Output of a DFT surrogate (not simulated directly).

When vacancy-mediated sulfur self-diffusion in GeS [No. 62] (ion charge: -2, path: the easiest) is calculated with ML-r2SCAN+rVV10 on a learned potential's paths, the diffusion barrier is 0.72 eV.

We ran ML-r2SCAN on a learned potential's paths on S migration by the interstitial mechanism in Mo2SiS6 [Aem2] (charge: 2, path: the easiest) and found that its diffusion barrier is 0.47 eV.